# Neural-network predictions for materials that may not exist (not simulated directly)

ML-r²SCAN predicts that TiCuSn [P63mc] has a lowest plasmon frequency of 15.2 eV.

ML-r²SCAN predicts that Ir3Si [P3] has a lowest plasmon frequency of 23.7 eV.